Surrogate-model predictions

crystal, method, remark, work of separation [J/m²]
Ti(0001) in contact with wurtzite-type AlN(11−20), estimated r2SCAN+rVV10, this method failed its lab check, 3
Pmmn Cu3Al(021) on I-42d MgSiAs2(110), estimated r2SCAN+rVV10, this method failed a lab check: work of separation, 1.6